Task: estimate the ML-HSE06 on a learned potential's paths result for Ca vacancy hopping in monoclinic Al2Ca3N4 (C2/m) (ion charge: 3, path: the easiest).
Answer: migration energy barrier 0.99 eV

Q: What does ML-r2SCAN+rVV10 give for amorphous Si71Ni24Y5 oxynitride with 22% N (remark: a learned potential made the glass)?
A: The formation energy per atom (E_form) is -2.35 eV/atom.

Q: What does ML-r2SCAN with HSE06 band edges give for a Br-for-Se substitution (BrSe) in monoclinic OSe2Y2 (P21/c) (remark: further charges may be stable)?
A: The (0/+) thermodynamic transition level above the valence band edge is 2.96 eV.

Q: What does ML-r2SCAN+D3 give for gallium-arsenic-antimony-sulfur glass (12 at.% Ga, 63 at.% As, 4 at.% Sb and 21 at.% S) (remark: a learned potential made the glass)?
A: The formation energy per atom (ΔEf) is -0.10 eV/atom.

Q: What does ML-r2SCAN+rVV10 give for Ge/B-doped Al2O3 glass (13 cation % Ge and 6 cation % B) (remark: a learned potential made the glass)?
A: The elastic modulus (E) is 148 GPa.

Q: What does ML-r2SCAN+rVV10 give for trigonal titanium ditelluride (0001)/monoclinic Ba2Bi2O5(10-1) (remark: this method failed a lab check)?
A: The work of separation (WoS) is 0.28 J m⁻².

Task: estimate the ML-DFT (r2SCAN) result for Bi-doped Mo at 500 K.
Answer: free energy of grain boundary segregation -1.65 eV

Q: What does ML-DFT (r2SCAN) give for the Ca–P antisite pair in rhombohedral Ca6P2Se7Sn (R-3m) (charge: 0)?
A: The close anti-site pair energy is 2.90 eV.

Q: What does ML-r2SCAN+U give for tetragonal MnNiO6Te (P42nm) (T/K = 300)?
A: The isotopically pure κph is 28.1 W/(m·K).

Q: What does ML-r2SCAN+rVV10 give for silicon-tellurium-selenium glass (6 at.% Si, 20 at.% Te and 74 at.% Se) (remark: a learned potential made the glass)?
A: The density is 4.45 g/cm³.

Q: What does an ML model of the study of adsorption in HSE06+D4 (starting from r2SCAN's structures) give for monoclinic MoO7Si2 (010) (Cc)?
A: The HSE06-D4 adsorption energy of H2O is -1.59 eV.

Q: What does ML-r2SCAN+rVV10 give for monoclinic Pb2S3Sc2 (C2/c)?
A: The modulus of rigidity (G) is 20.4 GPa.

Q: What does ML-DFT (r2SCAN) give for monoclinic Cl2O6Pb2PdSe2 (P21/c)?
A: The estimated bandgap energy is 1.92 eV.

Q: What does ML-DFT (r2SCAN) give for the aluminum nitride (000-1)/nickel monoaluminide interface?
A: The energy per unit interface area is 2.14 J m⁻².

Q: What does ML-r2SCAN+rVV10 give for orthorhombic MoS8Ta3 (010) (Pma2)?
A: The vacuum work function is 6.07 eV.

Task: estimate the ML-DFT (r2SCAN) result for monoclinic As2Pd8Si (C2/m).
Answer: modulus of rigidity (G) 33.9 GPa

Task: estimate the ML-hybrid DFT (HSE06) result for triclinic C22H36ZnN6O10S4 (P-1).
Answer: estimated bandgap energy 3.84 eV

Task: estimate the ML-DFT (r2SCAN) result for rhombohedral AgPt3Sn4 (R-3m).
Answer: estimated bandgap energy 0.00 eV

Q: What does ML-DFT (r2SCAN) give for Mg3Zn2Rh10O20 (Amm2)?
A: The high-frequency dielectric constant ε∞ (r2SCAN) is 6.87.

Task: estimate the ML model of a dielectric-dependent hybrid + spin-orbit coupling result for Ba0.5Pb0.5SnO3/LaAl0.5Y0.5O3, strained to LaScO3 (001) (remark: this method failed a lab check).
Answer: VBO (first layer relative to the second layer) 0.02 eV

Task: estimate the ML-r2SCAN+rVV10 result for orthorhombic ScAlN2(100) [wurtzite (11-20)]/cubic copper(I) chloride (100) (remark: this method failed a lab check).
Answer: work of separation (WoS) 1.51 J m⁻²

Task: estimate the ML-DFT (r2SCAN) result for TaNb2Rh (Ama2).
Answer: ΔEf -0.35 eV/atom

Q: What does ML-hybrid DFT (HSE06) give for a N-for-O substitution (NO) in double perovskite Ba2CaO6Te (remark: further charges may be stable)?
A: The (0/+) thermodynamic transition level above the valence band edge is 1.30 eV.

Task: estimate the ML-r2SCAN+rVV10 result for hafnium-hydrogen glass (78 at.% Hf and 22 at.% H, 2.260 g/cc) (remark: a learned potential made the glass).
Answer: elastic modulus (E) 103 GPa

Q: What does ML-DFT (r2SCAN) give for orthorhombic Ag12Ba (Imma)?
A: The ΔEf is -0.06 eV/atom.

Q: What does ML-DFT (r2SCAN) give for hexagonal N2Ti3Zn (0001) (P63/mmc)?
A: The surface formation energy is 1.95 J m⁻².

Q: What does ML-r2SCAN+rVV10 give for orthorhombic MnRbS3Sb (110) (Cmcm)?
A: The surface formation energy is 0.33 J m⁻².

Q: What does ML-DFT (r2SCAN) give for In in dilute solid solution in hexagonal Zr (P63/mmc)?
A: The solution energy E_sol (elemental solute reference) is -0.91 eV.

Q: What does ML-r2SCAN+rVV10 give for a PtTe contact to zirconium disulfide monolayer?
A: The unrelaxed work of adhesion is 0.29 J m⁻².

Q: What does ML-r2SCAN+U+rVV10 give for monoclinic Mo2O6W (312) (C2/m)?
A: The valence band maximum below the vacuum level is 5.27 eV.

Task: estimate the ML-DFT (r2SCAN) result for orthorhombic Lu2PdTb (001) (Pnma).
Answer: surface formation energy 1.21 J m⁻²

Task: estimate the ML model of a dielectric-dependent hybrid + spin-orbit coupling result for potassium niobate/Ba0.5Sr0.5TiO3, strained to Ba0.5Pb0.5TiO3 (001) (remark: this method failed a lab check).
Answer: VBO (first layer relative to the second layer) -0.22 eV